# Output of a DFT surrogate

With ML-r2SCAN, we obtain for non-crystalline Y-Si-Ta-O-N (cation ratio Y:Si:Ta = 46:40:14, N/(N+O) = 0.3) (remark: a learned potential made the glass) a ΔEf of -2.73 eV atom⁻¹.

Calculations on amorphous Ta89Si11 oxide with ML-r2SCAN+rVV10 (remark: a learned potential made the glass) yield an elastic modulus of 88 GPa.

Calculations on P6/mmm LaZn5(10-10) on I4/mmm Ba2ZnN2(001) with ML-r2SCAN+rVV10 with HSE06 band edges (remark: this method failed a lab check) yield an n-type barrier height of 0.30 eV.

With ML-r2SCAN+rVV10, we obtain for the (113) face of magnesium cadmium telluride MgCdTe₂ in #115 a γ_surf of 0.47 J m-2.

With ML-r2SCAN, we obtain for CaBr₂F₈ in #124 a CBM effective mass of 1.57 m_0.

With ML-r2SCAN+rVV10, we obtain for Eu₂Ta₄VWS₁₂ in #14 an average linear thermal expansion coefficient at 300 K of 8.5 ppm/°C.

With ML-r2SCAN, we obtain for ScNbFeAl3 in P63mc a shear modulus μ of 91 GPa.

With ML-r2SCAN+rVV10, we obtain for Y(0001)/NiSi(111) (remark: this method failed a lab check) a W_sep of 3.64 J m-2.

Calculations on the interface between a-GaLaO₃ and GaN with ML-r2SCAN with hybrid band edges (remark: a learned potential made the glass; this method failed a lab check) yield an electron barrier height of 1.33 eV.

Calculations on Li2ZrC11F13 in Pnma with ML-r2SCAN yield a clamped-ion permittivity ε∞ computed with the r2SCAN functional of 2.47.

Calculations on Zn2PdIrS5 in Cmcm with ML-r2SCAN+rVV10 yield a formation energy of -0.55 eV atom⁻¹.

With ML-r2SCAN, we obtain for the (21̄0) face of Ag₂In₈As₇Te₃ in #1 a γ_surf of 0.45 J m-2.

With ML-r2SCAN+rVV10 with HSE06 band edges, we obtain for an As(0001) contact to single-layer WS₂ (remark: this method failed a lab check) an n-type barrier height of 0.55 eV.

With ML-r2SCAN, we obtain for CaAg4Pb5 in Cmmm an estimated energy band gap of 0.00 eV.

With ML-r2SCAN, we obtain for the (101̄) face of neodymium tin oxide Nd₂Sn₄O₁₁ in #15 (from the bulk band edges) (remark: 4f levels left out) an ionization potential (IP) of 7.22 eV.

Calculations on BaPbAs in P63mc with ML-r2SCAN+rVV10 yield a shear modulus μ of 17.1 GPa.